{"compound": "film of largely disordered LaRe on HfO₂", "method": "ML-r2SCAN", "remark": "a learned potential made the glass", "unrelaxed work of separation [J/m²]": 3.54}
{"compound": "film of Lu₃Cd on HfO₂", "method": "ML-r2SCAN", "remark": "a learned potential made the glass", "unrelaxed work of separation [J/m²]": 3.87}